According to ML-DFT-r2SCAN, the (001) surface of Sr2Ni3 (Cmce) has a tensile surface stress averaged over directions of 1.42 N/m.

According to ML-r2SCAN+rVV10, a (130)-oriented NiSiS3 surface (C2/m) has a tensile surface stress averaged over directions of 0.01 N/m.

At the ML-DFT-r2SCAN level, the (001) surface of LiCeSbO (P4/nmm) shows a tensile surface stress averaged over directions of -0.09 N/m.

According to ML-r2SCAN+rVV10, a (021)-oriented ZrLu3Sb4 surface (Cmmm) has a tensile surface stress averaged over directions of 1.13 N/m.